| crystal | symmetry | system | theory | remark | result |
|---|---|---|---|---|---|
| Y2O2S | P-3m1 | N on O's site | ML-r²SCAN with HSE06 band edges | further charges may be stable | charge-state transition level (1-/0) referenced to the VBM 1.13 eV |
| Pt3Zn2 | P-3m1 | (01-11) surface | ML-r²SCAN | - | electron work function 4.92 eV |
| palladium | - | Au in dilute solid solution | ML-r²SCAN | - | solution energy referenced to the solute's elemental chemical potential -0.13 eV |
| monolayer antimonene on Mo(111) | - | - | ML-r²SCAN+rVV10 | - | ideal work of separation (unrelaxed) 4.08 J m⁻² |
| (Ta₂O₅)₀.₄₇₂(ZrO₂)₀.₄₂₅(In₂O₃)₀.₁₀₂ glass | - | - | ML-r²SCAN+rVV10 | a learned potential made the glass | volumetric mass density 7.14 g/cm³ |
| niobium metal | - | Si in dilute solid solution | ML-r²SCAN | - | solution energy referenced to the solute's elemental chemical potential -1.10 eV |
| Lu3Si5 on 4H-SiC(000-1) | - | - | ML-r²SCAN | - | interfacial energy 1.28 J m⁻² |
| Pd₂Co₄GaTe₁₂(001) slab | C2/m, No. 12 | - | ML-RPBE | - | Ead of H using RPBE 0.17 eV |
| amorphous Si61Y18Ti12Ta9 oxynitride with 5% N | - | - | ML-HSE06 | a learned potential made the glass | estimated electronic band gap taking tail states into account 4.19 eV |
| LaPd5 on InGaP2(001) | - | - | ML-r²SCAN with HSE06 band edges | this method failed a lab check | φBn 0.85 eV |
| TlInMoCl6 | P-31c | - | ML-r²SCAN+rVV10 | - | conduction-band effective mass 2.72 mₑ |
| ReTeS | F-43m | at 300 K | ML-r²SCAN | - | κL (isotopically pure) 13.0 W/(m K) |
| Mg4Pt2InAl | P-6m2 | - | ML-r²SCAN | - | shear modulus 46.2 GPa |
| interface of BaTiO₃ with Ba₀.₅Pb₀.₅Sn₀.₂₅Ti₀.₇₅O₃ on SrTiO₃(001) | - | - | an ML model of a dielectric-dependent hybrid+SOC | this method failed a lab check | ΔEc (second layer relative to the first layer) -0.06 eV |
| P-3m1 Ag2BaS2(0001) on R-3m Sr2NBr(10-14) | - | - | ML-r²SCAN+rVV10 with HSE06 band edges | - | ΔEv (film relative to the substrate) -0.68 eV |
| amorphous Si65Sr35 oxynitride with 35% N | - | - | ML-HSE06 | a learned potential made the glass | estimated electronic band gap taking tail states into account 4.13 eV |